At the ML-hybrid DFT (HSE06) level, SiCl₃F (space group P2₁/c) shows a predicted E_g of 7.3 eV.